Crystal & Symmetry & System & Method & Remark & Result \\
\hline
HgBe$_4$I$_{10}$ & C2/m & - & ML-HSE06 & - & estimated E$_g$ 3.1 eV \\
4H-SiC covered by La$_{0.7}$Ti$_{0.3}$O$_{1.41}$N$_{0.16}$ & - & - & ML-r²SCAN with hybrid band edges & a learned potential made the glass; this method failed a lab check & electron barrier from 4H-SiC into La$_{0.7}$Ti$_{0.3}$O$_{1.41}$N$_{0.16}$ 0.2 eV \\
bismuth(III) iodide (BiI$_3$) & R-3 & tin-for-bismuth substitution & ML-r²SCAN+rVV10 with HSE06 band edges & further charges may be stable & E(0/1−) - E$_{VBM}$ 1.3 eV \\
lithium hypomanganate (Li$_3$MnO$_4$) & Pnma & neutral lithium vacancy, lithium-rich environment & ML-r²SCAN+U & - & E$_{form}$ 4.8 eV \\
CsNdNb$_2$O$_7$ & Cmm2 & - & ML-r²SCANh & - & ΔE$_f$ -3.1 eV per atom \\
RbCdAlF$_6$ & Imma & - & ML-r2SCAN & - & effective mass of electrons 0.6 m_0 \\
Al$_5$Fe$_4$As$_2$O$_{18}$ & C2/m & (001) facet & ML-r²SCAN+U & - & VBM depth below vacuum 6.0 eV \\
Pm-3m YMg(110) on Imma MgB7(010) & - & - & ML-r²SCAN+rVV10 with HSE06 band edges & this method failed a lab check & electron injection barrier 0.8 eV \\
B$_2$FeGaO$_6$ & Pc & - & ML-r²SCAN+U & - & ΔE$_f$ -2.3 eV per atom \\
TlBe2(BO3)F2 & R32 & - & ML-r2SCAN & - & electronic contribution to the dielectric constant 2.7 \\
La$_3$Y$_3$Sc$_3$Al$_2$N$_3$ & P-4m2 & - & ML-r2SCAN & - & estimated E$_g$ 0.0 eV \\
amorphous W-Mo (11 at.% Mo, balance W) & - & - & ML-r2SCAN & a learned potential made the glass; the modulus is about 15% above a fully relaxed glass's & Young's modulus of elasticity 226 GPa \\